Values estimated by a neural network for real and hypothetical materials (not first-principles results):

* Zr5Ru6Ga (Pmmn): ML-r2SCAN meta-GGA bare plasma frequency ωpl 3.6 eV
* BaCaMg4N4 (Pm), Ba/Mg site exchange, charge: 0: ML-r2SCAN meta-GGA formation energy of a close antisite pair 2.8 eV